Surrogate-model predictions

We ran ML-HSE06 on the Feᵢ-Nᵢ complex in aluminium nitride (AlN) (remark: shallow levels aren't counted) and found that its (2-/1-) charge transition level above the VBM is 4.82 eV.
We ran ML-predicted HSE06 on the S_O-W_Hf complex in orthorhombic hafnium(IV) oxide (HfO₂) [Pca2₁, No. 29] and found that its binding energy Eb (S_O[0] + W_Hf[3-] ⇌ (S_O–W_Hf)[3-], energy released on pairing) is 1.28 eV.
When a vacancy of C next to interstitial Cu in 4H-SiC [P63mc] is calculated with ML-HSE06, the binding energy Eb (v_C[2+] + Cuᵢ[1+] ⇌ (v_C–Cuᵢ)[3+], energy released on pairing) is 0.27 eV.
When the F_O-P_O complex in m-zirconium(IV) oxide is calculated with surrogate HSE06 (remark: shallow levels aren't counted), the (2+/3+) charge transition level above the VBM is 2.31 eV.
When Cuᵢ diffusion in trigonal silicon(IV) oxide (SiO₂) [P3₂21, No. 154] (α-quartz, q=+2) is calculated with ML-r2SCAN, the migration barrier is 0.11 eV.
We ran ML-predicted HSE06 on B migration by the interstitial mechanism in InGaZnO4 [P2/m] (ordered crystalline, charge +1) and found that its migration barrier is 1.31 eV.
We ran surrogate HSE06 on the C_O-Sb_Sn complex in cassiterite (tin(IV) oxide) and found that its binding energy Eb (EF = Ev + Eg/2, energy released on pairing) is -0.49 eV.
We ran estimated r2SCAN on Siᵢ diffusion in cubic boron monoarsenide (BAs) [F4̄3m, No. 216] (zinc-blende, q=+2) and found that its migration barrier is 1.49 eV.